Estimates, from a fitted model

For each compound: ML-estimated fusion temperature [K]; ML-estimated thermal conductivity κ [W m⁻¹ K⁻¹]
Nd₂HgO₄: 1810 2.35
FeAu₂: 1341 34.8
Gd₀.₇Tb₀.₃Fe₃: 1618 9.7
ScO: 2720 36.9
Sr₂ZnTe₃ [Pnma]: 1428 1.02
Lu5Pd3: 1483 11.8
Na₈TiO₆: 1259 2.73
K₀.₂₂Cs₀.₇₈Cl: 891 0.71